Predictions of a model fitted to DFT for possibly hypothetical materials:

When LaFe4Al8 (I4/mmm) is calculated with ML-GGA-PBEsol, the intrinsic resistivity at 300 K is 34.4 micro-ohm cm.
We ran ML-r2SCAN meta-GGA on Nb2NiB2 (Immm) and found that its intrinsic resistivity at 300 K is 22.5 micro-ohm cm.
We ran ML-r2SCAN meta-GGA on Ac35Ag3Ge7Sb3Te30 (I4/m) and found that its intrinsic resistivity at 300 K is 80 micro-ohm cm.
We ran ML-r2SCAN meta-GGA on BiMoS3 (P-3) and found that its intrinsic resistivity at 300 K is 83 micro-ohm cm.